ZrZn/GaP (110) metal-semiconductor junction | ML-r2SCAN with HSE06 band edges (remark: this method failed a lab check) | electron barrier: 1.07 eV
Tl₃SbTeS₂ [Cm, #8] | ML-r2SCAN+rVV10 | estimated band gap: 0.71 eV
MgAu/InAs (100) metal-semiconductor junction | ML-r2SCAN with HSE06 band edges (remark: this method failed a lab check) | electron barrier: -0.48 eV
Pt₄GaSn₃ [Cm, #8] | ML-r²SCAN | formation energy: -0.56 eV per atom